Surrogate-model predictions (not calculations).

Task: estimate the ML-r²SCAN result for Ca$_{3}$Ti on an a-Al$_{2}$O$_{3}$ substrate, interfacial oxygen 2 nm⁻² (remark: a learned potential made the glass).
Answer: unrelaxed interfacial separation energy per unit area 3.03 J/m²

Task: estimate the ML-r2SCAN+rVV10 with HSE06 band edges result for monolayer PtTe2 on Sc(0001) (remark: this method failed a lab check).
Answer: E$_{c}$ − E$_{F}$ at the interface 1.00 eV

Task: estimate the ML-r2SCAN+rVV10 result for a neutral missing Te atom in BaGa$_{2}$Te$_{4}$ in Pnma (at the Te-rich extreme).
Answer: defect formation energy 1.83 eV

Task: estimate the ML-r2SCAN+rVV10 result for cubic SrZrO$_{3}$(100) covered by ScTe(10$\bar{1}$1), lattice match 3 (remark: this method failed a lab check).
Answer: interfacial work of separation 1.61 J/m²

Task: estimate the ML-r²SCAN result for HfGeO4 in I41/a (temperature: 300).
Answer: directionally averaged lattice thermal conductivity κ$_{l}$ at 300 K for a monoisotopic composition (Peierls–Boltzmann equation, r2SCAN) 13.0 W/m·K

Task: estimate the ML-r2SCAN+rVV10 with HSE06 band edges result for F on the O site in Sr$_{4}$As$_{2}$O in I4/mmm (remark: further charges may be stable).
Answer: (+1/0) defect level above the top of the valence band 1.83 eV

Q: What does ML-r²SCAN give for TlS$_{2}$ in Pnma (remark: without LO-TO splitting)?
A: The maximum zone-center phonon frequency (no LO-TO splitting) is 532 cm-1.

Q: What does ML-r²SCAN give for NaSr$_{3}$P$_{4}$Au in C2/c?
A: The r2SCAN-calculated ε$_{inf}$ is 8.8.